Calculated results with some random noise added

approximate HSE06 gives P on Si's site next to interstitial Si in diamond cubic Si in Fd-3m (remark: P_Si–Si_i(+1) has rearranged away from the named sites) a complex binding energy (energy released on pairing) for P_Si^+ + Si_i^0 → (P_Si–Si_i)^+ of 0.61 eV.
approximate HSE06 predicts that an oxygen–silicon divacancy in zircon-type ZrSiO4 (remark: v_O–v_Si can rearrange into a lower defect; v_Si can rearrange into a lower defect) has a complex binding energy (energy released on pairing) for V_O^+ + V_Si^4- → (V_O–V_Si)^3- of 3.42 eV.
approximate HSE06 gives substitutional nitrogen on the oxygen site adjacent to substitutional strontium on the hafnium site in hafnium(IV) oxide in Pca21 a complex binding energy (energy released on pairing) for N_O^3+ + Sr_Hf^- → (N_O–Sr_Hf)^2+ of 1.79 eV.
approximate HSE06 predicts that Cd on Ga's site next to a vacancy of N in wurtzite GaN in P63mc has a complex binding energy (energy released on pairing) for Cd_Ga^- + V_N^+ → (Cd_Ga–V_N)^0 of 1.97 eV.
approximate HSE06 gives substitutional beryllium on the silicon site adjacent to substitutional titanium on the silicon site in 4H-carborundum in P63mc a complex binding energy (energy released on pairing) for Be_Si^- + Ti_Si^0 → (Be_Si–Ti_Si)^- of 0.33 eV.
approximate HSE06 gives substitutional boron on the gallium site adjacent to substitutional copper on the gallium site in zinc-blende gallium monoarsenide a complex binding energy (energy released on pairing) for B_Ga^0 + Cu_Ga^2- → (B_Ga–Cu_Ga)^2- of 0.26 eV.
approximate HSE06 predicts that substitutional scandium on the zirconium site adjacent to a fluorine interstitial in baddeleyite (zirconium(IV) oxide) (remark: Sc_Zr–F_i(0) can rearrange into a lower defect; the host may rearrange around Sc_Zr–F_i(0); Sc_Zr–F_i can rearrange into a lower defect; the host may rearrange around F_i(0); F_i can rearrange into a lower defect) has a complex binding energy (energy released on pairing) for neutral pair from neutral constituents of 0.86 eV.
approximate HSE06 predicts that Mg on Si's site next to interstitial H in beta-Si3N4 in P63/m has a complex binding energy (energy released on pairing) for neutral pair from neutral constituents of 4.73 eV.
approximate HSE06 gives substitutional aluminum on the yttrium site adjacent to substitutional aluminum on the yttrium site in cubic yttrium sesquioxide in Ia-3 a complex binding energy (energy released on pairing) for Al_Y^0 + Al_Y^0 → (Al_Y–Al_Y)^0 of 0.5 eV.
approximate HSE06 gives substitutional nitrogen on the oxygen site adjacent to a vacancy on the aluminum sublattice in α-aluminum(III) oxide in R-3c (remark: N_O–v_Al(+1) can rearrange into a lower defect; N_O–v_Al can rearrange into a lower defect; v_Al can rearrange into a lower defect) a complex binding energy (energy released on pairing) for N_O^+ + V_Al^0 → (N_O–V_Al)^+ of 4.74 eV.